Rough figures, taken from calculations and perturbed at random

{"formula": "tetragonal ordered In0.5Ga0.5As", "sg": "P-4m2, tetragonal", "case": "Ni_i migration, ordered zinc-blende, 1+ charge state, unpaired electrons: 1", "xc": "approximate r²SCAN", "remark": "The search reached its limit of time before it had tried every likely hop, so a lower path is likelier than usual", "barrier to migration along the (0 0 1) plane [eV]": 0.3}